These calculated values have been blurred a little, so none is exact

{"compound": "beta-Ga2O3", "space_group": "C2/m", "system": "Zr on Ga's site next to interstitial O", "method": "approximate HSE06", "binding energy (positive if they attract) (Zr_Ga(+1) + O_i(+1) → Zr_Ga–O_i(+2)) [eV]": -0.41}